A fitted model's guesses for possibly hypothetical materials:

Calculations on Zr3TiSb4 [R3] with ML-r²SCAN+rVV10 yield a modulus of rigidity (G) of 61 GPa. Calculations on bilayer NbCoTe2 with ML-r²SCAN+rVV10 (remark: this method failed a lab check) yield a separation work of 0.37 J m⁻². With ML-G0W0 with spin-orbit coupling, we obtain for Ge8STe7 [R3m, rhombohedral] an estimated band gap of 0.6 eV. With ML-r²SCAN, we obtain for Ba4Sb4Sn [P42/nmc, tetragonal] a bulk modulus B0 of 30 GPa. Calculations on a neutral Ag vacancy in BaY4Ag5 [P4/mmm] (Ag-rich) with ML-r²SCAN yield a defect formation enthalpy ΔHf of 1.1 eV. Calculations on the Al host with Mo solute at T = 400 K with ML-r²SCAN yield a Gibbs energy of GB segregation of -0.4 eV. Calculations on the (01-11) surface plane of CeGa2NaSTe4 [P3221, trigonal] with ML-r²SCAN+rVV10 yield an ionisation energy of 4.9 eV. With ML-r²SCAN, we obtain for the Lu–P antisite pair in LuMoO12P3 [Cmc21, orthorhombic] (charge: 0) an antisite pair formation energy (nearby sites) of 3.9 eV.